Crystal	Space group	Theory	Highest polar LO phonon frequency [cm-1]
Rb₃TmV₂O₈	No. 164	ML-r2SCAN	976
Mg₄Ge₂SeS₇	No. 4	ML-r²SCAN and HSE06	450